Surrogate-model predictions

Imm2 Cu2SnTe3(010) on Fm-3m Cu(111) | ML-r2SCAN+rVV10 | interface separation energy 1.35 J m⁻²